Estimates for ideal, clean interfaces

## Tm(0001) [P6₃/mmc]/ZrRu(110) [Pm-3m] interface
surrogate r²SCAN+rVV10 results
W_sep: 3.4 J/m^2

## PtSi(011) [Pnma]/HgI₂(001) [P4₂/nmc] interface
surrogate r²SCAN+rVV10 results
remark: this method failed a lab check: work of separation
W_sep: 0.67 J/m^2

## C(0001) [P6₃/mmc]/Cu₂SnTe₃(101) [Imm2] interface
surrogate r²SCAN+rVV10 results
W_sep: 0.24 J/m^2

## V₅Si₃(100) [I4/mcm]/MgPd(100) [Pm-3m] interface
surrogate r²SCAN+rVV10 results
W_sep: 3.83 J/m^2

## CdSnP₂(100) [I-42d]/PbS(100) [Fm-3m] interface
surrogate r²SCAN+rVV10 results
W_sep: 0.4 J/m^2

## NbSe₂(0001) [P6₃/mmc]/Nb₂Se(001) [C2/m] interface
surrogate r²SCAN+rVV10 results
W_sep: 0.92 J/m^2

## Pnma Ni2Ge(100) on P63/mmc Ti(10-10)
surrogate r²SCAN+rVV10 results
W_sep: 4.06 J/m^2

## CuAu(110) [P4/mmm]/NbP(001) [I4₁md] interface
surrogate r²SCAN+rVV10 results
W_sep: 3.64 J/m^2

## SrPd₂(111) [Fd-3m]/Hf₃Ge₂(110) [P4/mbm] interface
surrogate r²SCAN+rVV10 results
W_sep: 2.9 J/m^2

## Ca(111) on top of PtSi(011)
surrogate r²SCAN+rVV10 results
remark: this method has passed no lab check, and failed one on pairs that react
W_sep: 2.64 J/m^2

## FeCo(110) [Pm-3m]/SrZrO₃(001) [Pnma] interface
surrogate r²SCAN+rVV10 results
remark: this method failed a lab check: work of separation
W_sep: 1.65 J/m^2

## PrScO₃(101) [Pnma]/Sb₂S₃(100) [Pnma] interface
surrogate r²SCAN+rVV10 results
W_sep: 0.69 J/m^2

## Ni₂Ge(101) [Pnma]/CdSe(0001)A [P6₃mc] interface
surrogate r²SCAN+rVV10 results
remark: this method failed a lab check: work of separation
W_sep: 1.11 J/m^2

## Pnma GeSe(001) on Pm-3m TlCl(110)
surrogate r²SCAN+rVV10 results
W_sep: 0.28 J/m^2

## Ta(110) on top of Si₂N₂O(010)
surrogate r²SCAN+rVV10 results
remark: this method failed its lab check
W_sep: 2.91 J/m^2

## Ca(110) [Fm-3m]/MoSi₂(110) [I4/mmm] interface
surrogate r²SCAN+rVV10 results
W_sep: 1.85 J/m^2

## VIr₃(111) [Pm-3m]/W₂C(010) [Pbcn] interface
surrogate r²SCAN+rVV10 results
W_sep: 5.53 J/m^2

## CoSi₂(110) [Fm-3m]/NdAlO₃(10-14) [R-3c] interface
surrogate r²SCAN+rVV10 results
remark: this method failed a lab check: work of separation
W_sep: 1.59 J/m^2

## Y₃Ge₄(001) [Cmcm]/Si(110) [Fd-3m] interface
surrogate r²SCAN+rVV10 results
remark: this method failed a lab check: work of separation
W_sep: 1.88 J/m^2

## TbMg(100) [Pm-3m]/Hf₂Te(001) [C2/m] interface
surrogate r²SCAN+rVV10 results
W_sep: 1.88 J/m^2

## TbZn(100) [Pm-3m]/ZnO₂H₂(001) [P2₁2₁2₁] interface
surrogate r²SCAN+rVV10 results
remark: this method failed a lab check: work of separation
W_sep: 2.67 J/m^2

## MgAu(110) [Pm-3m]/K₂SnCl₆(110) [Fm-3m] interface
surrogate r²SCAN+rVV10 results
remark: this method failed a lab check: work of separation
W_sep: 0.91 J/m^2

## Cu(100) [Fm-3m]/Li₃Sb(111) [Fm-3m] interface
surrogate r²SCAN+rVV10 results
remark: this method failed a lab check: work of separation
W_sep: 1.31 J/m^2

## Pm-3m YAg(100) on P6/mmm YB2(10-10)
surrogate r²SCAN+rVV10 results
W_sep: 4.73 J/m^2

## CuRhO₂(10-14) [R-3m]/AgGaS₂(101) [I-42d] interface
surrogate r²SCAN+rVV10 results
W_sep: 1.1 J/m^2

## Im-3m Na(110) on I-4 Ni3P(100)
surrogate r²SCAN+rVV10 results
W_sep: 1.6 J/m^2

## Hf(0001) [P6₃/mmc]/Rb₂S(111) [Fm-3m] interface
surrogate r²SCAN+rVV10 results
remark: this method failed a lab check: work of separation
W_sep: 0.75 J/m^2

## TlBiTe₂(0001) [R-3m]/AlP(111)A [F-43m] interface
surrogate r²SCAN+rVV10 results
W_sep: 0.34 J/m^2

## K(111) [Im-3m]/TaP(103) [I4₁md] interface
surrogate r²SCAN+rVV10 results
W_sep: 1.14 J/m^2

## InBi(102) [P4/nmm]/Zn₂PN₃(100) [Cmc2₁] interface
surrogate r²SCAN+rVV10 results
remark: this method failed a lab check: work of separation
W_sep: 0.65 J/m^2

## NdScO₃(001) [Pnma]/Ga₂AsP(112) [P-4m2] [zincblende (110)] interface
surrogate r²SCAN+rVV10 results
W_sep: 1.42 J/m^2

## Bi₄Se₃(0001) [R-3m]/GaSe(0001) [P-6m2] interface
surrogate r²SCAN+rVV10 results
remark: this method failed a lab check: work of separation
W_sep: 0.25 J/m^2